{"formula": "V6Si5 (110)/TeO2 (110) interface", "xc": "ML-r2SCAN+rVV10", "remark": "this method failed a lab check", "interface separation energy [J m-2]": 2.62}